crystal  theory  intergranular segregation free energy [eV]
aluminum containing dissolved selenium at 550 kelvin  ML-r²SCAN  -0.91
aluminum containing dissolved molybdenum at 650 kelvin  ML-r²SCAN  -0.34
Ga in Cu at 500 K  ML-r²SCAN  -0.23
Br in Ag at 600 K  ML-r²SCAN  -0.53
aluminum containing dissolved arsenic at 650 kelvin  ML-r²SCAN  -0.48
Co in hcp Co at 700 K  ML-r²SCAN  -0.10
tungsten containing dissolved mercury at 400 kelvin  ML-r²SCAN  -1.79
platinum containing dissolved iron at 550 kelvin  ML-r²SCAN  0.08
Pb in Pd at 900 K  ML-r²SCAN  -0.31
molybdenum containing dissolved scandium at 450 kelvin  ML-r²SCAN  -0.58
Ru-doped hcp-Co at 650 K  ML-r²SCAN  -0.20
Ba in Al at 850 K  ML-r²SCAN  -2.20
palladium containing dissolved lead at 850 kelvin  ML-r²SCAN  -0.31
Re in Ta at 600 K  ML-r²SCAN  -0.15
platinum containing dissolved beryllium at 500 kelvin  ML-r²SCAN  -0.41
nickel containing dissolved silicon at 600 kelvin  ML-r²SCAN  -0.40
gold containing dissolved selenium at 550 kelvin  ML-r²SCAN  -0.48
aluminum containing dissolved oxygen at 500 kelvin  ML-r²SCAN  -0.34
aluminum containing dissolved mercury at 900 kelvin  ML-r²SCAN  -0.42
aluminum containing dissolved rhodium at 650 kelvin  ML-r²SCAN  -0.51
copper containing dissolved technetium at 550 kelvin  ML-r²SCAN  -0.30
gold containing dissolved zirconium at 850 kelvin  ML-r²SCAN  -0.18
Ca in Co at 550 K  ML-r²SCAN  -1.50
iridium containing dissolved calcium at 400 kelvin  ML-r²SCAN  -1.55